None of the values below was calculated or measured; each is a machine-learned estimate of what the named method would yield. Some random noise has been added.

Going by ML-r2SCAN, the interface segregation energy for substitutional B on the Si site at the plane of contact between NbCrN and Si(001) (remark: an idealized interface) should be -1.6 eV.
Question: For Bi substituting for Si in the interfacial region of Pd3Pb/SiGe(001) (remark: an idealized interface), what is the segregation energy in ML-r2SCAN? Answer: about -1.50 eV.
The entry for Zr at an interstitial site where VGe2 meets Si(001) (remark: an idealized interface) records the ML-r2SCAN bulk-to-interface transfer energy (dopant energy at the best interface site minus that in the semiconductor) as -2.0 eV.
For an extra Ni atom between lattice sites at the interface of CoSi (FeSi type) on Si(110) (remark: an idealized interface), we find the ML-r2SCAN interface segregation energy to be -2.0 eV.
